crystal & space group & system & functional & remark & result \\
\hline
WNb/a-Al$_{2}$O$_{3}$ & - & - & ML-DFT (r2SCAN) & a learned potential made the glass; this method failed a lab check & effective gate work function φ$_{m}$,eff 3.9 eV \\
NiAsP & P21/c & - & ML-DFT (r2SCAN) & - & bulk elastic modulus 134 GPa \\
SnTa$_{8}$Ti$_{7}$C$_{16}$ & P-1, no. 2 & (01-3) face & ML-DFT (r2SCAN) & - & specific surface energy 1.5 J m-2 \\
AlBN$_{2}$ & Pm, no. 6 & - & ML-DFT (r2SCAN) & - & ΔH$_{f}$ -1.3 eV/atom \\
BaBiO2Cl & Cmcm & - & ML-r2SCAN and r2SCAN+rVV10 & - & total (electronic + ionic) dielectric constant 12 \\
RhH$_{2}$ & Fm-3m, no. 225 & - & ML-DFT (r2SCAN) & - & electron-phonon resistivity at 300 K 8 micro-ohm cm \\
NiSmSb$_{2}$ & P4/nmm, no. 129 & - & ML-DFT (r2SCAN) & 4f levels left out & estimated energy gap 0.0 eV \\
BaCu$_{3}$S$_{4}$ & I-42m, no. 121 & neutral Cu monovacancy ($\mathrm{V_{Cu}}$), under copper-rich conditions & ML-DFT (r2SCAN) & - & formation enthalpy 1.1 eV \\
AgPdNbO4 & Ama2 & - & ML-DFT (r2SCAN) & - & rigidity modulus 34 GPa \\
K(110) on MgWO4(010) (wolframite structure) & - & - & ML-r2SCAN+rVV10 & this method failed a lab check & W$_{sep}$ 0.5 J m-2 \\
amorphous Si56Ti26Hf14Nb4 oxide & - & - & ML-r2SCAN+rVV10 & a learned potential made the glass & ΔE$_{f}$ -3.1 eV/atom \\
2L-TaCoTe$_{4}$ & - & - & ML-r2SCAN+rVV10 & this method failed a lab check & work of separation W$_{sep}$ 0.36 J m-2 \\
TlBSe$_{3}$ & Cc, no. 9 & - & ML-DFT (r2SCAN) & - & bulk elastic modulus 22 GPa \\
MgCu$_{2}$PSe$_{4}$ & I-4, no. 82 & - & ML-DFT (r2SCAN) & - & estimated energy gap 0.0 eV \\
Al$_{22}$Co$_{7}$O$_{40}$ & C2, no. 5 & (001) face & ML-DFT (r2SCAN) & - & specific surface energy 1.6 J m-2 \\
RbH & Fm-3m, no. 225 & - & ML-r2SCAN and r2SCAN+rVV10 & - & total (electronic + ionic) dielectric constant 7 \\